| Formula | Space group | System | Method | Surface energy γ [J m-2] |
|---|---|---|---|---|
| MgSc6SiO12 | R-3 | (41-50) surface | ML-r2SCAN+U | 1.46 |
| (114) ZrNi$_8$ surface | I4/mmm | - | ML-r2SCAN meta-GGA | 2.22 |
| (20$\bar{1}$) La$_7$BO$_{12}$ surface | C2/c | - | ML-r2SCAN meta-GGA | 0.79 |
| (001) NbMoB surface | Cmcm | - | ML-r2SCAN meta-GGA | 3.44 |
| (11$\bar{2}$2) BaNbSn$_4$Rh$_4$ surface | P$\bar{6}$2c | - | ML-r2SCAN meta-GGA | 1.09 |
| (100) Gd$_3$Co$_6$Ga$_2$ surface | Im$\bar{3}$m | - | ML-r2SCAN meta-GGA | 1.50 |
| (210) ScIr$_3$W surface | Pm$\bar{3}$m | - | ML-r2SCAN meta-GGA | 2.43 |
| AlMg2Pt4 | I4/mmm | (105) surface | ML-r2SCAN meta-GGA | 1.50 |
| (100) Sr$_4$Co$_2$N surface | Fd$\bar{3}$m | - | ML-r2SCAN meta-GGA | 0.48 |
| In3TaO7 | P21/m | (12-1) surface | ML-r2SCAN meta-GGA | 1.02 |
| (10$\bar{1}$2) ZnIn$_2$Se$_4$ surface | P$\bar{6}$m2 | - | ML-r2SCAN+rVV10 | 0.48 |
| TiCuSb | I4/mmm | (116) surface | ML-r2SCAN meta-GGA | 0.90 |
| Zn$_{12}$Ge$_5$O$_{20}$(TeO$_4$) | C2 | (101) facet | ML-r2SCAN meta-GGA | 0.84 |
| (201) Sr$_3$Co$_2$TiO$_8$ surface | P4/mmm | - | ML-r2SCAN+U | 1.18 |
| (110) HgNbO$_3$ surface | Pm$\bar{3}$m | - | ML-r2SCAN+rVV10 | 0.63 |
| (011) Nb$_2$V$_3$Si$_4$ surface | P2$_1$/c | - | ML-r2SCAN meta-GGA | 2.30 |
| (001) Ca$_3$IrSn$_3$ surface | C2/m | - | ML-r2SCAN meta-GGA | 0.69 |
| PI3 | P-3c1 | (12-32) surface | ML-r2SCAN+rVV10 | 0.15 |
| (301) CdSb$_2$O$_6$ surface | P4$_2$/mnm | - | ML-r2SCAN meta-GGA | 1.28 |
| AlTaO4 | Cmcm | (021) surface | ML-r2SCAN meta-GGA | 0.81 |
| (110) Hf$_8$Cr$_7$ surface | P4$_3$32 | - | ML-r2SCAN meta-GGA | 1.95 |
| Au3Sn | Pm-3m | (211) surface | ML-DFT (PBEsol) | 0.68 |
| (101) Mg$_{14}$TiVO$_{16}$ surface | P4/mmm | - | ML-r2SCAN meta-GGA | 1.34 |
| (100) TiTaB$_2$ surface | P2$_1$/m | - | ML-r2SCAN+D4 | 3.53 |